Surrogate-model predictions

formula & theory & remark & work of separation [J m-2] \\
\hline
cubic CoSi$_2$(110) grown on hexagonal LaGa$_2$(0001) & ML-r²SCAN+rVV10 & - & 3 \\
hexagonal TaSi$_2$(0001) grown on InSe(0001) [P6$_3$/mmc] & ML-r²SCAN+rVV10 & this method failed a lab check: work of separation & 0.7 \\